Machine-learning estimates (not calculations).

Co7Ge (Cmce) | ML-DFT (PBEsol) | ρ(300 K): 15.1 uOhm cm
amorphous Zr59Mo41 oxide | ML-r2SCAN with HSE06's shift (remark: a learned potential made the glass; this method failed a lab check) | predicted E_Tauc: 4.01 eV
TiHfN (No. 65) | ML-r2SCAN, quasi-harmonic to first order | αV/3 at room temperature (r2SCAN): 6.0 10⁻⁶/K
Si11H13ClIr2O (P-1) | ML-r2SCAN+rVV10 | shear modulus of elasticity: 9.0 GPa
Ibam SiSe2(010) on Pm-3m PbTiO3(100) | ML-r2SCAN+rVV10 (remark: this method failed a lab check) | work of separation (WoS): 0.37 J/m^2
Al0.1875Ga0.8125As0.25P0.75/MgS0.5625Te0.4375 on InP(001) | ML-HSE06 + SOC (remark: this method failed a lab check) | conduction band discontinuity ΔEc (positive if higher in MgS0.5625Te0.4375): 0.76 eV
F-43m ZnTe(110) on C2/c BiVO4(010) | ML-r2SCAN+rVV10 with HSE06 band edges | valence band discontinuity ΔEv (positive if higher in ZnTe): 2.46 eV
melt-quenched amorphous Sc0.77Hf0.16Zr0.07O1.615 | ML-r2SCAN+rVV10 (remark: a learned potential made the glass) | E-modulus: 142 GPa
Al4Fe5Tc (No. 123) | ML-DFT (r2SCAN) | plasma frequency ωp: 2.51 eV
HfInZnN3 (No. 9) | ML-DFT (r2SCAN) | effective mass of electrons: 0.263 m_0
Nb2NiB2 (P4/mnc), B migration by the vacancy mechanism, path: the easiest | ML-r2SCAN on a learned potential's paths | migration energy ΔEm: 2.56 eV
In5Ta5Sc2Ba8O30 (No. 160) | ML-r2SCAN and HSE06 | high-frequency dielectric constant: 4.41
β-Al0.75Ga1.25O3/β-AlIn0.5Ga0.5O3 on β-Al0.25Ga1.75O3(010) | an ML model of a dielectric-dependent hybrid + SOC (remark: this method failed a lab check) | valence band discontinuity ΔEv (positive if higher in β-Al0.75Ga1.25O3): 0.05 eV
sulvanite-type Cu3TaTe4 (110) on hexagonal WSe2 (0001) | ML-r2SCAN+rVV10 with HSE06 band edges | valence band discontinuity ΔEv (positive if higher in Cu3TaTe4): 0.71 eV
Li2CdSnSe4 (I-42m), (001) surface | ML-r2SCAN+rVV10 | ionization potential (IP): 5.21 eV
Ba3Cu3Zn8 (Immm), (001) surface | ML-DFT (r2SCAN) | surface energy: 0.59 J/m^2